Predictions of a model fitted to DFT for materials that may not exist:

We ran ML-r²SCAN+rVV10 on BiCuMo₂O₈ in C2/m, #12 and found that its estimated energy gap is 1.01 eV.
When the (310) surface plane of Ca₄DyO₅ in I4/m, #87 is calculated with ML-DFT-r2SCAN, the surface energy σ is 0.73 J/m^2.
We ran ML-r²SCAN+rVV10 with HSE06 band edges on orthorhombic SiS₂ (100)/rhombohedral TeO₃ (011̄2) and found that its ΔEv (film relative to the substrate) is 2.28 eV.
When YBi₂Cu₃O₄Cl in P4mm, #99 is calculated with ML-DFT-HSE06, the estimated energy gap is 0.00 eV.
When a-Ta₀.₆₆Si₀.₃₄O₂.₃₃ is calculated with ML-DFT-r2SCAN (remark: a learned potential made the glass), the formation energy E_f is -2.92 eV atom⁻¹.
We ran ML-DFT-r2SCAN on AgNbB₂O₆ in Pmn2₁, #31 and found that its G is 28.8 GPa.
We ran ML-HSE06+SOC on In0.6875Ga0.3125Sb/AlSb on GaSb(001) (remark: this method failed a lab check) and found that its ΔEc (second layer relative to the first layer) is 0.64 eV.
We ran ML-DFT-r2SCAN on a neutral vacancy on the tellurium sublattice in ScSTe in Immm, #71 (under tellurium-rich conditions) and found that its E_form is 0.23 eV.
We ran ML-r²SCAN+rVV10 with HSE06 band edges on a bromine-for-sulfur substitution in AlInAg₆Sn₃Ge₄S₁₃ in P3, #143 (growth conditions most conducive to defect formation) (remark: further charges may be stable) and found that its energy of defect formation with the Fermi level at the gap centre is 0.79 eV.
When tetragonal AgYTe₂ (100) on orthorhombic LaYO₃ (100) is calculated with ML-r²SCAN+rVV10 (remark: this method failed a lab check), the interface separation energy is 1.10 J/m^2.
When VGe₄PO₁₂ in P4₁, #76 is calculated with ML-DFT-r2SCAN, the formation energy from the elements is -1.99 eV atom⁻¹.
We ran ML-HSE06+SOC on the Al₀.₈₇₅Ga₀.₁₂₅As₀.₃₁₂₅P₀.₆₈₇₅/AlGaP (Al content 56.25%) heterojunction, pseudomorphic on GaP(001) (remark: this method failed a lab check) and found that its ΔEv (first layer relative to the second layer) is 0.09 eV.